Rh2Al7ScZr5 in R3m, No. 160 by ML-DFT-r2SCAN => rigidity modulus 85 GPa
Cr6Bi2SbPd12O3 in Cmcm, No. 63 by ML-DFT-r2SCAN => rigidity modulus 37.9 GPa
Au16Cu3Ga2Hf in C2/m, No. 12 by ML-DFT-r2SCAN => enthalpy of formation -0.11 eV atom⁻¹
Zn4SeS3 in P-43m, S and Se on each other's sites, charge: 0 by ML-DFT-r2SCAN => formation energy of a close antisite pair -0.06 eV
Na3Sc3V6Te20Mo in Pban, No. 50, (201) facet by ML-r2SCAN+D4 => surface energy 0.32 J m⁻²
AlY2CaN in P4/mmm, No. 123, (101) facet by ML-DFT-r2SCAN => surface energy 1.31 J m⁻²
Sc2BeSe4 in Pnma, No. 62, (101) facet by ML-r2SCAN+rVV10 => ionization energy 5.76 eV
CoCr3Zn6Al4Na in Pmma, No. 51 by ML-DFT-r2SCAN => plasma frequency 2.91 eV
Ca3P2O8 in Amm2, No. 38, (110) facet, from the bulk band edges by ML-DFT-HSE06 => ionization energy 7.59 eV
melt-quenched amorphous La2O3-SiO2-TiO2 (molar ratio 33.3:62.7:4) by ML-DFT-r2SCAN (remark: a learned potential made the glass) => predicted band gap including tail states 4.21 eV
Ag6SrBa2 in P6/mmm, No. 191 by ML-r2SCAN, quasi-harmonic to first order => r²SCAN orientation-averaged coefficient of linear thermal expansion at room temperature 18.7 ppm/K
Ga5Y3O12 in Ia-3d, No. 230, point defect Ni_i by an ML model of the study of a defect (r2SCAN, against HSE06's band edges, with one trapped carrier's self-interaction removed) (remark: further charges may be stable) => E_form (mid-gap Fermi level, growth conditions favoring the defect) 2.55 eV
AlBeZnHgCuTe5 in C2, No. 5 by ML-r2SCAN+rVV10 => bulk modulus B 54 GPa
Ag3Fe3VPr9O22 in Fmm2, No. 42 by ML-GW (G₀W₀@r2SCAN) (remark: 4f levels left out) => predicted energy gap 2.33 eV
Pt(111) on a rutile-type IrO2(100) substrate by ML-r2SCAN+rVV10 (remark: this method failed a lab check) => separation work 2.40 J m⁻²
amorphous B75Mg25 oxide by ML-DFT-r2SCAN (remark: a learned potential made the glass) => static relative permittivity εr 5.19